Machine-learning estimates, not calculations

crystalline InGaZnO4, with Ga and Zn ordered in rows, single N atom replacing O in the first coordination shell of a single La atom replacing Ga by ML-estimated HSE06 => energy released by the reaction La_Ga(0) + N_O(+2) → La_Ga–N_O(+2) 0.56 eV
anatase TiO2 in I41/amd, Li replacing a Ti atom next to substitutional Mg on the Ti sublattice by estimated HSE06 => binding energy of the complex formed via Li_Ti(+1) + Mg_Ti(0) → Li_Ti–Mg_Ti(+1) 0.89 eV
zircon (ZrSiO4), C on Zr's site next to P on Si's site by ML-HSE06 => E_B (neutral) 2.17 eV
HfZrO4 in Pc, P at a Hf site beside La on the Hf site, an ordered alloy by ML-predicted HSE06 => binding energy at E_F = the conduction band's bottom 0.07 eV
bulk 2H-MoS2, N on the S site paired with a V_Mo vacancy by estimated HSE06 => binding energy for N_S(-1) + v_Mo(-2) → N_S–v_Mo(-3) -0.59 eV
rhombohedral LaAlO3, niobium at an aluminum site paired with a Cu_i interstitial by ML-predicted HSE06 => binding energy at E_F = the valence band's top -0.8 eV
α-quartz SiO2, Sb_Si-Na_i complex by surrogate HSE06 => reaction energy gain for Sb_Si(0) + Na_i(+1) → Sb_Si–Na_i(+1) 0.37 eV
rock-salt MgO, B on Mg's site next to Ge on Mg's site by estimated HSE06 => binding energy for all-neutral constituents 1.77 eV